Surrogate-model predictions for real and hypothetical materials (not first-principles results)

At the ML-r²SCAN+rVV10 with HSE06 band edges level, Os (0001) in contact with SrF2 (111) shows a Φ_Bn of 3.8 eV. According to ML-r²SCAN+rVV10 with HSE06 band edges, Pt (111) in contact with α-cristobalite-structured SiO2 (101) has a Φ_Bn of 4.7 eV. At the ML-r²SCAN+rVV10 with HSE06 band edges level, Rh (111) in contact with MgO (110) shows a Φ_Bn of 3.4 eV. At the ML-r²SCAN+rVV10 with HSE06 band edges level, Ce (001) in contact with CaF2 (111) shows a Φ_Bn of 2.1 eV.